Learned estimates of DFT results for possibly hypothetical materials (not first-principles results).

We ran ML-r2SCAN on La4O3N (Cmmm, orthorhombic) and found that its energy of formation is -2.73 eV per atom.

When Hf44WB90 (Cmmm) is calculated with ML-r2SCAN, the energy of formation is -0.98 eV per atom.

When CaLa3In4 (P4/mmm, tetragonal) is calculated with ML-r2SCAN, the energy of formation is -0.63 eV per atom.

When ZnSnSiO5 (P-1, triclinic) is calculated with ML-PBEsol, the energy of formation is -2.04 eV per atom.

We ran ML-r2SCAN on Ba2CuMnO4 (P4/mmm) and found that its energy of formation is -2.20 eV per atom.

When SI (C2/m, monoclinic) is calculated with ML-r2SCAN+rVV10, the energy of formation is 0.12 eV per atom.

When LaSc4Sb6 (Cmcm, orthorhombic) is calculated with ML-r2SCAN, the energy of formation is -1.04 eV per atom.

When NaLa3Ti2H2F20 (P-1) is calculated with ML-r2SCAN, the energy of formation is -3.63 eV per atom.